Values estimated by a neural network:

Compound, Space group, Functional, Result
Sr₂Sn, #62, ML-r2SCAN, bulk modulus of elasticity 25 GPa
TlCeCu2As2, P-3m1, ML-r2SCAN, absolute value of the spin polarization at E_F 31 %